Machine-learning estimates, not calculations

ruthenium(0001) [P63/mmc] on a zirconium monogermanide (110) [Pnma] substrate; ML-estimated r2SCAN+rVV10; interfacial work of separation 3.48 J/m²
P4/nmm PrOCl(001) on Fm-3m CsF(100); ML-estimated r2SCAN+rVV10; interfacial work of separation 0.32 J/m²
lead(001) on top of rock salt-type niobium carbide (110); ML-estimated r2SCAN+rVV10 (remark: this method has passed no lab check, and failed one on pairs that react); interfacial work of separation 1.86 J/m²
niobium monoboride (010) [Cmcm] on a Nb3Si(100) [P42/n] substrate; ML-estimated r2SCAN+rVV10; interfacial work of separation 4.15 J/m²
lithium fluoride (100) [Fm-3m] on a ruthenium diphosphide (101) [Pnnm] substrate; ML-estimated r2SCAN+rVV10; interfacial work of separation 0.3 J/m²
Co2AlSi2(0001) [P-3m1] on a neodymium niobate (22-1) [C2/c] substrate; ML-estimated r2SCAN+rVV10 (remark: this method failed a lab check: work of separation); interfacial work of separation 1.44 J/m²
TmMg(110) [Pm-3m] on a VRh3(111) [Pm-3m] substrate; ML-estimated r2SCAN+rVV10; interfacial work of separation 3.86 J/m²
manganese(II) oxide (100) [Fm-3m] on a sodium chloride (100) [Fm-3m] substrate; ML-estimated r2SCAN+rVV10; interfacial work of separation 0.4 J/m²
V3Ge(100) [Pm-3n] on a barium hexafluorostannate (10-10) [R-3] substrate; ML-estimated r2SCAN+rVV10 (remark: this method failed a lab check: work of separation); interfacial work of separation 1.07 J/m²
I41/amd ThCl4(001) on P4/nmm BiOBr(001); ML-estimated r2SCAN+rVV10; interfacial work of separation 0.27 J/m²
aluminum(111) [Fm-3m] on a PdGa(111) [P213] substrate; ML-estimated r2SCAN+rVV10; interfacial work of separation 2.81 J/m²
platinum ditelluride (0001) [P-3m1] on a strontium yttrium oxide (001) [Pnma] substrate; ML-estimated r2SCAN+rVV10 (remark: this method failed a lab check: work of separation); interfacial work of separation 0.53 J/m²
Ba3GeO(010) [Pnma] on a calcium cyanamide (01-12) [R-3m] substrate; ML-estimated r2SCAN+rVV10; interfacial work of separation 0.71 J/m²
P63/mmc Co(10-10) on Fm-3m CaO(100); ML-estimated r2SCAN+rVV10 (remark: this method failed a lab check: work of separation); interfacial work of separation 1.08 J/m²
RbDyO2(10-14) [R-3m] on a RbSmO2(10-14) [R-3m] substrate; ML-estimated r2SCAN+rVV10; interfacial work of separation 1.46 J/m²
Ti4O5(101) [I4/m] on a SrBi2O4(100) [C2/m] substrate; ML-estimated r2SCAN+rVV10 (remark: this method failed a lab check: work of separation); interfacial work of separation 1.78 J/m²
tungsten(100) [Im-3m] on a boron arsenide (110) [F-43m] substrate; ML-estimated r2SCAN+rVV10 (remark: this method failed a lab check: work of separation); interfacial work of separation 3.92 J/m²
Nb(110) on Ti2N(101) (anti-rutile structure); ML-estimated r2SCAN+rVV10 (remark: this method has passed no lab check, and failed one on pairs that react); interfacial work of separation 3.63 J/m²
PrPt2(100) [Fd-3m] on a titanium dioxide (112) [I41/amd] substrate; ML-estimated r2SCAN+rVV10 (remark: this method failed a lab check: work of separation); interfacial work of separation 2.14 J/m²
Hf3Te2(001) [I4/mmm] on a ruthenium aluminide (111) [Pm-3m] substrate; ML-estimated r2SCAN+rVV10; interfacial work of separation 1.95 J/m²
PdCoO2(0001) [R-3m] on a thorium monotelluride (110) [Pm-3m] substrate; ML-estimated r2SCAN+rVV10; interfacial work of separation 4.89 J/m²
hafnium disilicide (021) [Cmcm] on a Hf5Si3(10-10) [P63/mcm] substrate; ML-estimated r2SCAN+rVV10; interfacial work of separation 3.58 J/m²
rhodium silicide (110) [P213] on a sodium yttrium sulfide (10-14) [R-3m] substrate; ML-estimated r2SCAN+rVV10 (remark: this method failed a lab check: work of separation); interfacial work of separation 0.75 J/m²
tungsten carbide (11-20) [P-6m2] on a zirconium monotelluride (10-10) [P-6m2] substrate; ML-estimated r2SCAN+rVV10; interfacial work of separation 1.3 J/m²